Estimates for ideal, clean interfaces

## cubic ScSb(100)/tetragonal Ba2Nb5O9(001)
ML-r2SCAN+rVV10 results
work of interfacial separation: 1.1 J/m2

## hexagonal Zr(0001)/cubic CoSi(111)
ML-r2SCAN+rVV10 results
work of interfacial separation: 4.7 J/m2

## trigonal ZrTe2(0001)/grossite CaAl4O7(100)
ML-r2SCAN+rVV10 results
remark: this method failed a lab check: work of separation
work of interfacial separation: 0.3 J/m2

## orthorhombic ZrSi(010)/rhombohedral RbSmO2(10-14)
ML-r2SCAN+rVV10 results
remark: this method failed a lab check: work of separation
work of interfacial separation: 1 J/m2

## Pnma Ru2Si(001) on Pm-3m Sr3SnO(100)
ML-r2SCAN+rVV10 results
work of interfacial separation: 2.3 J/m2

## MnP-type PtSi(210)/Ag(001) interface
ML-r2SCAN+rVV10 results
remark: this method has passed no lab check, and failed one on pairs that react
work of separation (WoS): 2 J/m2

## fcc Cu(100)/rhombohedral KErS2(0001)
ML-r2SCAN+rVV10 results
remark: this method failed a lab check: work of separation
work of interfacial separation: 0.4 J/m2

## Cmcm Pd3S(001) on Cmcm LaRh(001)
ML-r2SCAN+rVV10 results
work of interfacial separation: 3.1 J/m2

## CrB-type TaB(111)/orthorhombic ZnAs(010)
ML-r2SCAN+rVV10 results
remark: this method failed a lab check: work of separation
work of interfacial separation: 2.4 J/m2

## Fddd TiGe2(111) on R-3m PtCoO2(11-20)
ML-r2SCAN+rVV10 results
work of interfacial separation: 2.5 J/m2

## CaF2-type NiSi2(110)/tetragonal Cr5B3(101)
ML-r2SCAN+rVV10 results
work of interfacial separation: 3.9 J/m2

## orthorhombic PtGe2(010)/tetragonal Co2B(110)
ML-r2SCAN+rVV10 results
work of interfacial separation: 3.5 J/m2